Estimates for ideal, clean interfaces

## NaTl-type LiGa (111)/zinc-blende ZnTe (111)B interface
ML-estimated r2SCAN+rVV10 results
remark: this method failed a lab check: work of separation
separation work: 0.9 J m-2

## orthorhombic RuB2 (110)/cubic CoAl (110) interface
ML-estimated r2SCAN+rVV10 results
separation work: 4.49 J m-2

## P-1 CaGe2O5(010) on Pnma GeSe(100)
ML-estimated r2SCAN+rVV10 results
separation work: 0.38 J m-2

## P6/mmm CoSn(10-10) on Fm-3m Co2MnSi(111)
ML-estimated r2SCAN+rVV10 results
separation work: 3.86 J m-2

## I-4 Zr3Te(110) on P-4m2 Ga2AsP(112) [zincblende (110)]
ML-estimated r2SCAN+rVV10 results
remark: this method failed a lab check: work of separation
separation work: 3.38 J m-2

## hexagonal ZrB2 (10-11)/ilmenite-type CaSnO3 (0001) interface
ML-estimated r2SCAN+rVV10 results
remark: this method failed a lab check: work of separation
separation work: 0.76 J m-2

## cubic TiW (111) [bcc (111)]/monoclinic Sb2AsS2 (20-1) interface
ML-estimated r2SCAN+rVV10 results
remark: this method failed a lab check: work of separation
separation work: 3.53 J m-2

## Fm-3m LiH(100) on P-43m Cu3TaS4(100)
ML-estimated r2SCAN+rVV10 results
separation work: 0.75 J m-2

## fcc Rh (100)/tetragonal CoSn2 (110) interface
ML-estimated r2SCAN+rVV10 results
separation work: 3.59 J m-2

## fluorite-type PtIn2 (111)/cubic Mo3Ga (111) interface
ML-estimated r2SCAN+rVV10 results
separation work: 2.85 J m-2

## Cu (111)/M′-fergusonite-type YTaO4 (−111)
ML-estimated r2SCAN+rVV10 results
remark: this method failed a lab check: a work of adhesion's change between two substrates
ideal work of separation (W_sep): 0.74 J m-2

## Fm-3m Co2FeAl(111) on P-3m1 PtTe2(0001)
ML-estimated r2SCAN+rVV10 results
separation work: 2.61 J m-2

## tetragonal BaNb4O6 (100)/orthorhombic VB (010) interface
ML-estimated r2SCAN+rVV10 results
separation work: 6.19 J m-2

## tetragonal TaP (001)/tetragonal FePt (001) interface
ML-estimated r2SCAN+rVV10 results
separation work: 4.84 J m-2

## Im-3m Ta(100) on Pnma Pt3Ge2(101)
ML-estimated r2SCAN+rVV10 results
separation work: 4.44 J m-2

## AlB2-type ThNi2 (0001)/rhombohedral InSe (0001) interface
ML-estimated r2SCAN+rVV10 results
remark: this method failed a lab check: work of separation
separation work: 2.05 J m-2

## cubic Cu3TaS4 (110)/cubic SrTiO3 (110) interface
ML-estimated r2SCAN+rVV10 results
separation work: 0.88 J m-2

## R-3m Cs2O(0001) on Immm K2PtS2(011)
ML-estimated r2SCAN+rVV10 results
separation work: 0.23 J m-2

## cubic MgS (100)/tetragonal ZnGeP2 (110) interface
ML-estimated r2SCAN+rVV10 results
separation work: 0.59 J m-2

## fcc Ag (110)/monoclinic Nb2Se3 (10-1) interface
ML-estimated r2SCAN+rVV10 results
separation work: 0.97 J m-2

## orthorhombic AuSn4 (010)/tetragonal Sr2Nb5O9 (001) interface
ML-estimated r2SCAN+rVV10 results
separation work: 1.01 J m-2

## Tl (0001)/MoN-terminated δ-MoN-type MoN (11−20)
ML-estimated r2SCAN+rVV10 results
remark: this method has passed no lab check, and failed one on pairs that react
ideal work of separation (W_sep): 1.52 J m-2

## cubic ZrN (100)/cubic ScPt3 (100) interface
ML-estimated r2SCAN+rVV10 results
separation work: 3.48 J m-2

## P63/mmc Os(10-10) on Pm-3m TiRe(110)
ML-estimated r2SCAN+rVV10 results
separation work: 6.28 J m-2

## cubic AcH2 (111)/trigonal Ta2C (01-11) interface
ML-estimated r2SCAN+rVV10 results
separation work: 1.86 J m-2

## rhombohedral CdCl2 (0001)/rhombohedral CaMgC2O6 (10-14) interface
ML-estimated r2SCAN+rVV10 results
separation work: 0.21 J m-2

## cubic SrMg (100)/cubic PdCu3 (100) interface
ML-estimated r2SCAN+rVV10 results
separation work: 2.53 J m-2

## TiAl (101)/Nb-terminated aluminium diboride-type NbB2 (0001)
ML-estimated r2SCAN+rVV10 results
remark: this method has passed no lab check, and failed one on pairs that react
ideal work of separation (W_sep): 4.51 J m-2

## orthorhombic NiGe (011)/orthorhombic Cs2Se3 (110) interface
ML-estimated r2SCAN+rVV10 results
remark: this method failed a lab check: work of separation
separation work: 0.64 J m-2

## I4/mcm CoSn2(101) on Pm-3m ScAl3(100)
ML-estimated r2SCAN+rVV10 results
separation work: 1.74 J m-2

## bcc Ta (110)/hexagonal WC (10-11) interface
ML-estimated r2SCAN+rVV10 results
separation work: 5.53 J m-2

## orthorhombic Mo2C (010)/tetragonal CoPt (101) interface
ML-estimated r2SCAN+rVV10 results
separation work: 4.28 J m-2